Values estimated by a neural network for known or invented materials (not first-principles results)

ML-r2SCAN+rVV10 with HSE06 band edges run on F-43m CdSe(111)A on Fd-3m C(100), fit 3 finished: valence offset (film less substrate) = 0.2 eV
ML-DFT (r2SCAN) run on In [I4/mmm], dilute Ru solute finished: heat of solution from its element = 1.3 eV
ML-r2SCAN+rVV10 with HSE06 band edges run on single-layer Bi2Te3 on an Ir(110) electrode (remark: this method failed a lab check) finished: electron barrier = -0.5 eV
ML-DFT (r2SCAN) run on LaRhF6 [P2, No. 3] finished: electronic permittivity = 2.8
ML-DFT (r2SCAN) run on Li3ThHfCN4 [Cm, No. 8] finished: formation energy = -1.1 eV per atom
ML-r2SCAN+rVV10 run on C13H8Se2O5 [P-1] finished: mean electron effective mass = 5 electron masses
ML-r2SCAN+rVV10 run on amorphous Ta39Co32Hf29 oxide (remark: a learned potential made the glass) finished: formation energy = -3.0 eV/atom
ML-r2SCANh run on Zr2Cd3Ir3Se7 [P-1, No. 2] finished: estimated band gap = 0.0 eV
ML-DFT (r2SCAN) run on melt-quenched amorphous P-B-Sn (25 at.% B and 6 at.% Sn, balance P) (remark: a learned potential made the glass; the modulus is about 15% above a fully relaxed glass's) finished: Young's modulus = 69 GPa
ML-HSE06 + SOC run on InGaP (50% In)–MgSTe (6.25% Te) heterointerface, coherently strained to (001)-oriented GaAs (remark: this method failed a lab check) finished: electron barrier from the first layer into the second = 0.4 eV
ML-r2SCAN with HSE06 band edges run on Mn4SeS3 [P-43m], interstitial S, in the growth that favours it most (remark: further charges may be stable) finished: formation energy with Fermi level in mid gap = 1.5 eV
ML-DFT (r2SCAN) run on Mg4GaIn(102) slab [P4/mcc, No. 124] finished: surface energy = 0.7 J/m²
ML-DFT (r2SCAN) run on NiAs3Si4 [P21/m] finished: resistivity at 300 K = 39 μΩ cm
ML-DFT (r2SCAN) run on Ti3Pd5 contact on 4H-SiC(000-1) finished: interface energy = 1.5 J/m²
ML-DFT (r2SCAN) run on Y3Si/a-Al2O3 interface (remark: a learned potential made the glass) finished: unrelaxed work of separation = 3.6 J/m²
ML-RPBE run on Y8In2Se7S7 [Pm], (001) surface finished: adsorption energy of OH by RPBE = 0.0 eV
ML-DFT (r2SCAN) run on K2Ca2(CO3)3(01-12) slab [R3, No. 146] finished: ionization potential = 5.1 eV
ML-DFT (r2SCAN) run on Th2Sc2TeAs6Se [R-3m, No. 166] finished: bulk modulus = 67 GPa
ML-DFT (r2SCAN) run on SrHo2ZrN4(100) slab [Fmm2, No. 42] finished: surface energy = 1.0 J/m²
an ML model of the study of adsorption in HSE06+D4 (starting from r2SCAN's structures) run on BiGaO3(100) slab [Pnma, No. 62] finished: adsorption energy of H by HSE06+D4 = 0.2 eV
ML-DFT (r2SCAN) run on Ca2Pd7 [P4/nmm, No. 129] finished: resistivity at 300 K = 25 μΩ cm
ML-DFT (r2SCAN) run on La3Pd20Si6(111) slab [Fm-3m, No. 225] finished: adsorption energy of N by r2SCAN = 0.1 eV
ML-r2SCAN+rVV10 with HSE06 band edges run on single-layer MoTe2 on a PdBi2 electrode (remark: this method failed a lab check) finished: electron barrier = 0.4 eV
ML-DFT (r2SCAN) run on Sr4Pd3Ag [Pmm2] finished: bulk modulus = 39 GPa
ML-r2SCAN+rVV10 with HSE06 band edges run on NaAg3Sc4S8 [R-3m, No. 166], point defect F_S (remark: further charges may be stable) finished: transition level above valence band (+1/0) = 2.0 eV
ML-r2SCAN+rVV10 run on melt-quenched amorphous tantalum lanthanum niobium oxide (Ta0.47La0.42Nb0.11O2.08) (remark: a learned potential made the glass) finished: density = 6.9 g/cm³
ML-r2SCAN with HSE06 band edges run on olivine-type calcium orthogermanate, point defect Sb_Ge, in the growth limit that most favours this defect (remark: further charges may be stable) finished: formation energy with Fermi level in mid gap = 0.6 eV
ML-DFT (r2SCAN) run on MgIr2Zn3Ge2(11-20) slab [P3m1, No. 156] finished: surface energy = 1.2 J/m²
ML-r2SCAN+rVV10 with HSE06 band edges run on Sr3SnSeS3 [Cm, No. 8], point defect V_Sn, in the growth limit that most favours this defect (remark: further charges may be stable) finished: formation energy with Fermi level in mid gap = 0.4 eV
ML-r2SCAN+rVV10 with HSE06 band edges run on P63/mmc NiAs(10-10) on R-3m CuFeO2(01-12) (remark: this method failed a lab check) finished: electron barrier = 0.8 eV
an ML model of a dielectric-dependent hybrid + SOC run on β-(In0.125Ga0.875)2O3–β-(Al0.625Ga0.375)2O3 heterointerface, coherently strained to (001)-oriented β-Ga2O3 (remark: this method failed a lab check) finished: electron barrier from the first layer into the second = 1.3 eV
ML-DFT (r2SCAN) run on TlHf2(PO4)3 [R-3c, No. 167] finished: hole mass = 4 m_e